Approximate values: calculated results with some random noise added.

This section concerns the Al₀.₅Ga₀.₅As₀.₈₁₂₅Sb₀.₁₈₇₅–GaAs heterointerface on GaAs(001), whose E_c(GaAs) - E_c(Al₀.₅Ga₀.₅As₀.₈₁₂₅Sb₀.₁₈₇₅) in approximate HSE06 + spin-orbit coupling is -0.07 eV.
We report the approximate HSE06 + spin-orbit coupling E_c(Cd₀.₄₃₇₅Mg₀.₅₆₂₅S₀.₆₂₅Se₀.₃₇₅) - E_c(Cd₀.₆₂₅Mg₀.₃₇₅S₀.₁₈₇₅Se₀.₈₁₂₅) for the Cd₀.₆₂₅Mg₀.₃₇₅S₀.₁₈₇₅Se₀.₈₁₂₅–Cd₀.₄₃₇₅Mg₀.₅₆₂₅S₀.₆₂₅Se₀.₃₇₅ heterointerface on InP(110) as 0.2 eV.
Modelling the InGaSb (In fraction 0.375)–GaSb heterointerface on GaSb(001) with approximate HSE06 + spin-orbit coupling, one finds that the E_c(GaSb) - E_c(In₀.₃₇₅Ga₀.₆₂₅Sb) is 0.25 eV.
Note that the approximate HSE06 + spin-orbit coupling E_c(In₀.₀₆₂₅Al₀.₉₃₇₅P₀.₁₂₅Sb₀.₈₇₅) - E_c(GaSb) for the GaSb–In₀.₀₆₂₅Al₀.₉₃₇₅P₀.₁₂₅Sb₀.₈₇₅ heterointerface on GaSb(001) is about 0.37 eV.
Density functional theory with approximate HSE06 + spin-orbit coupling puts the E_c(GaAs) - E_c(Al₀.₁₂₅Ga₀.₈₇₅As₀.₅P₀.₅) for the Al₀.₁₂₅Ga₀.₈₇₅As₀.₅P₀.₅–GaAs heterointerface on In₀.₂₅Ga₀.₇₅P(001) at about -0.03 eV.
For the In₀.₆₈₇₅Al₀.₃₁₂₅P₀.₇₅Sb₀.₂₅–InAlAs (In fraction 0.875) heterointerface on In₀.₇₅Al₀.₂₅As(001), the E_c(In₀.₈₇₅Al₀.₁₂₅As) - E_c(In₀.₆₈₇₅Al₀.₃₁₂₅P₀.₇₅Sb₀.₂₅) expected from approximate HSE06 + spin-orbit coupling is about -0.6 eV.
The E_c(ZnSe) - E_c(Hg₀.₀₆₂₅Mg₀.₉₃₇₅S) obtained with approximate HSE06 + spin-orbit coupling for the HgMgS (Hg fraction 0.0625)–ZnSe heterointerface on ZnSe(001) is about 0.28 eV.
Approximate HSE06 + spin-orbit coupling puts the E_c(In₀.₆₈₇₅Ga₀.₃₁₂₅As₀.₈₁₂₅P₀.₁₈₇₅) - E_c(In₀.₅₆₂₅Ga₀.₄₃₇₅As₀.₅₆₂₅P₀.₄₃₇₅) for the In₀.₅₆₂₅Ga₀.₄₃₇₅As₀.₅₆₂₅P₀.₄₃₇₅–In₀.₆₈₇₅Ga₀.₃₁₂₅As₀.₈₁₂₅P₀.₁₈₇₅ heterointerface on InP(001) at -0.4 eV.
Result for the CdS–MgSTe (Te fraction 0.25) heterointerface on InP(001), approximate HSE06 + spin-orbit coupling level, E_c(MgS₀.₇₅Te₀.₂₅) - E_c(CdS): 1.4 eV.
